Machine-learning estimates, not calculations

surrogate r2SCAN+rVV10 gives Pm-3m HfRu(110) on P4_2/mnm CrO2(100) a work per unit area to separate the interface into two free surfaces of 3.2 J/m2. surrogate r2SCAN+rVV10 predicts that Fm-3m Cu(100) on Pm-3m PbTiO3(100) (remark: this method failed a lab check: work of separation) has a work per unit area to separate the interface into two free surfaces of 1.4 J/m2. surrogate r2SCAN+rVV10 gives Imma Zn2SnO4(001) [spinel (100)] on Fm-3m SrSe(100) a work per unit area to separate the interface into two free surfaces of 1.1 J/m2. surrogate r2SCAN+rVV10 gives Pnma Ru4Si3(001) on R-3c LaCuO3(01-12) a work per unit area to separate the interface into two free surfaces of 4.2 J/m2. surrogate r2SCAN+rVV10 gives Pnma Ca3SiO(110) on P-6c2 BaTiSi3O9(0001) a work per unit area to separate the interface into two free surfaces of 1.7 J/m2. surrogate r2SCAN+rVV10 gives Pm-3m MgAu(110) on Fd-3m LuIr2(111) a work per unit area to separate the interface into two free surfaces of 2.9 J/m2. surrogate r2SCAN+rVV10 predicts that Im-3m Na(100) on I4/mcm Ta2Si(101) has a work per unit area to separate the interface into two free surfaces of 1.2 J/m2. surrogate r2SCAN+rVV10 predicts that Fd-3m LuRh2(111) on Im-3m Mo(110) has a work per unit area to separate the interface into two free surfaces of 5 J/m2. surrogate r2SCAN+rVV10 predicts that Pnma HfSi(210) on P4/nmm BaHBr(001) (remark: this method failed a lab check: work of separation) has a work per unit area to separate the interface into two free surfaces of 0.4 J/m2. surrogate r2SCAN+rVV10 predicts that P6_3/mmc Ru(0001) on Fm-3m CaSe(100) (remark: this method failed a lab check: work of separation) has a work per unit area to separate the interface into two free surfaces of 1.3 J/m2. surrogate r2SCAN+rVV10 predicts that Fm-3m LiI(110) on I-42d CuInSe2(110) has a work per unit area to separate the interface into two free surfaces of 0.6 J/m2. surrogate r2SCAN+rVV10 gives Fm-3m TiN(100) on Fm-3m RbCl(100) (remark: this method failed a lab check: work of separation) a work per unit area to separate the interface into two free surfaces of 0.3 J/m2. surrogate r2SCAN+rVV10 gives R3m NiS(10-11) on P4/mmm TiAl(110) a work per unit area to separate the interface into two free surfaces of 3.1 J/m2. surrogate r2SCAN+rVV10 predicts that Pnma AlO2H(100) on Cmc2_1 BaZnF4(010) has a work per unit area to separate the interface into two free surfaces of 0.9 J/m2. surrogate r2SCAN+rVV10 predicts that P6/mmm YCu5(10-10) on Pm-3m TbHg(100) has a work per unit area to separate the interface into two free surfaces of 2.7 J/m2. surrogate r2SCAN+rVV10 predicts that the Cu2O(111)/Nb(110) interface (remark: this method failed a lab check: a work of adhesion's change between two substrates) has a reversible work per unit area to separate the interface into two free surfaces of 3.2 J/m2.